Estimates, from a fitted model

For each compound: ML-estimated bandgap [electron volts]; ML-estimated Debye θ [K]; ML-estimated Hill shear modulus [gigapascals]; ML-estimated melting temperature T_m [K]; ML-estimated volume per atom [Å³ per atom]
BaTi0.77Zr0.23O3: 3.26 437 75 1930 13.28
InAlAg₂Te₄: 1.53 171 15.8 1060 31.1
SnAg₂Ga₂S₆: 2.32 231 18.5 1075 22.6
cubic Sc₀.₉Y₀.₁N (Fm3̄m): 1.28 800 160 2957 11.62
Tl₀.₀₂Cs₀.₉₈Br: 6.65 142 8.0 902 40.6
Sr₂MgS₀.₉₅Mo₀.₀₅O₆: 4.13 528 69 1728 11.74
HgRbCl₂: 3.41 119 6.1 610 30.9
Ga₃K₃Si₇Se₂₀: 2.79 203 13.6 990 26.5
GaCsO₂: 4.92 292 29.7 1634 18.28
SrSc₀.₄Cr₁.₆Se₄O₁₂: 3.04 333 28.4 1144 14.25
CrSbS₄: 1.01 268 25.0 1007 20.5
FeAlH₂O₄: 2.65 720 84 1246 8.32
La2Ge0.97Sn0.03Se5: 1.42 231 25.1 1520 26.3
Al0.95AgGa0.05Te2: 2.16 186 17.0 1100 29.5
Bi₂Se₂.₈₂S₀.₁₈: 0.52 174 18.9 960 28.1
AlTbSe₃: 2.24 232 24.3 1368 25.1
Li₀.₀₅K₀.₉₅N₃: 5.33 302 12.0 622 16.36
W₁₀Nd₆S₃₉: 1.84 219 18.2 1248 23.4
hexagonal Al₀.₄In₀.₆N (P6₃mc): 2.32 508 79 1957 13.17
Na2TiAg2Sn2Se6: 1.06 183 15.0 925 24.5
NaCu0.39Sn1.61O4: 2.50 429 49.2 1491 12.40
MoC₂NS₂OF₆: 2.76 185 5.7 375 15.84
KCu3Se0.8S1.2: 1.37 236 19.4 1128 18.88
orthorhombic AlNaS₂ (Pna2₁): 4.49 316 14.6 1267 22.2
Zn₄K₁₀Si₄S₁₇: 3.86 241 11.6 1137 25.3
BaRbBS3: 3.49 192 11.2 1074 27.5
Ba₀.₆Eu₀.₄H₂: 1.86 259 19.6 1089 16.68
MgSb₄S₈: 1.61 233 18.0 879 23.8
SnTl₂SeO₆: 3.59 203 17.2 955 16.90
cobalt(III) chloride: 2.27 228 13.6 515 21.5
As₀.₀₅Bi₁.₉₅MoO₆: 2.54 294 40.5 1163 13.76
Cu₁.₈₄Ga₀.₉S₁.₁₆: 1.64 294 36.1 1108 15.90